Estimated by a model fitted to DFT

R-3m NaHoS2(10-14) on P42/mnm SnO2(100) | ML-r²SCAN+rVV10 | ideal work of separation (W_sep): 0.6 J/m^2
cubic PrPt₂(110)/cubic copper disulfide (100) | ML-r²SCAN+rVV10 | ideal work of separation (W_sep): 2.66 J/m^2
P-62m Pd2Si(10-10) on P21/c PrCuS2(001) | ML-r²SCAN+rVV10 (remark: this method failed a lab check: work of separation) | ideal work of separation (W_sep): 1.55 J/m^2
cubic niobium(100)/tetragonal Zr₃GeO₈(001) | ML-r²SCAN+rVV10 (remark: this method failed a lab check: work of separation) | ideal work of separation (W_sep): 3.18 J/m^2
Pnma K2SO4(001) on R-3m AgScO2(01-12) | ML-r²SCAN+rVV10 | ideal work of separation (W_sep): 0.47 J/m^2
trigonal ditantalum nitride (0001)/cubic thorium(111) | ML-r²SCAN+rVV10 | ideal work of separation (W_sep): 3.5 J/m^2
iron(110) bonded to TiAl-ended Ti₃AlN(001) | ML-r²SCAN+rVV10 (remark: this method has passed no lab check, and failed one on pairs that react) | separation work: 3.71 J/m^2
hexagonal silicon nitride (101̄0)/tetragonal magnesium fluoride (100) | ML-r²SCAN+rVV10 | ideal work of separation (W_sep): 0.9 J/m^2